Estimates for ideal, clean interfaces

We ran ML-r2SCAN+rVV10 on the NdScO3(100)/NaMgF3(010) interface and found that its work per unit area to separate the interface into two free surfaces is 1.05 J/m2.
When the ZnAl2Te4(100)/Mg3P2(100) interface is calculated with ML-r2SCAN+rVV10, the work per unit area to separate the interface into two free surfaces is 1.26 J/m2.
We ran ML-r2SCAN+rVV10 on the TaC(100)/BaMg2P2(0001) interface (remark: this method failed a lab check: work of separation) and found that its work per unit area to separate the interface into two free surfaces is 0.96 J/m2.
When the NbIr3(110)/VB2(10-11) interface is calculated with ML-r2SCAN+rVV10, the work per unit area to separate the interface into two free surfaces is 4.49 J/m2.
When the GaAs(111)A/KErTe2(0001) interface is calculated with ML-r2SCAN+rVV10, the work per unit area to separate the interface into two free surfaces is 0.27 J/m2.
When Cu(111)/BaF2(110) (fluorite structure) is calculated with ML-r2SCAN+rVV10 (remark: this method failed a lab check: a work of adhesion's change between two substrates), the reversible work per unit area to separate the interface into two free surfaces is 0.38 J/m2.
We ran ML-r2SCAN+rVV10 on K(110) on CaMoO4(001) (scheelite structure) (remark: this method failed a lab check: a work of adhesion's change between two substrates) and found that its reversible work per unit area to separate the interface into two free surfaces is 0.64 J/m2.
We ran ML-r2SCAN+rVV10 on P6/mmm LaGa2(10-12) on I4/mmm K2MgH4(001) (remark: this method failed a lab check: work of separation) and found that its work per unit area to separate the interface into two free surfaces is 0.6 J/m2.
We ran ML-r2SCAN+rVV10 on the YNi2(111)/BaMg2As2(0001) interface (remark: this method failed a lab check: work of separation) and found that its work per unit area to separate the interface into two free surfaces is 2.14 J/m2.
We ran ML-r2SCAN+rVV10 on the Hf(0001)/PdSb2(111) interface and found that its work per unit area to separate the interface into two free surfaces is 3.18 J/m2.
We ran ML-r2SCAN+rVV10 on the BaNbO3(100)/BaHCl(001) interface (remark: this method failed a lab check: work of separation) and found that its work per unit area to separate the interface into two free surfaces is 0.43 J/m2.
When P-31m Ta2N(0001) on I4/mmm TiH2(101) is calculated with ML-r2SCAN+rVV10, the work per unit area to separate the interface into two free surfaces is 4.34 J/m2.